Estimates for ideal, clean interfaces

ML-estimated r²SCAN+rVV10 predicts that the Li(110)/LaAlO3(11−20) (rhombohedral perovskite type) interface (remark: this method failed a lab check: a work of adhesion's change between two substrates) has a work of separation of 1.3 J/m². ML-estimated r²SCAN+rVV10 gives Fm-3m Cs2TeBr6(100) on I41/a CaZnF4(001) a work of separation of 0.2 J/m².